ML estimates for known or invented materials (not calculations).

[ML-HSE06+SOC] Ge0.875Sn0.125/GaAs0.3125P0.6875 interface, strained to Ge (110) (remark: this method failed a lab check): conduction band offset (GaAs0.3125P0.6875 relative to Ge0.875Sn0.125) = 0.41 eV
[ML-HSE06+SOC] In0.3125Ga0.6875As0.75Sb0.25/In0.8125Al0.1875As0.375P0.625 interface, strained to In0.5Al0.5As0.375P0.625 (001) (remark: this method failed a lab check): conduction band offset (In0.8125Al0.1875As0.375P0.625 relative to In0.3125Ga0.6875As0.75Sb0.25) = 0.18 eV